# A fitted model's guesses (not simulated directly)

[ML-r2SCAN+rVV10] Sb2AsS2(20-1)/Te(10-10) junction (remark: this method failed a lab check): work of separation per unit area = 0.32 J m-2
[ML-r²SCAN] NaMgZnAlO4 in Pc: estimated E_gap = 3.53 eV
[ML-r²SCAN] La7YGa4 in Pbam: intrinsic resistivity at 300 K = 296 μΩ·cm
[ML-r²SCAN] Ba6Bi2Sc12O27 in R3, no. 146: m_e* = 3.2 m_e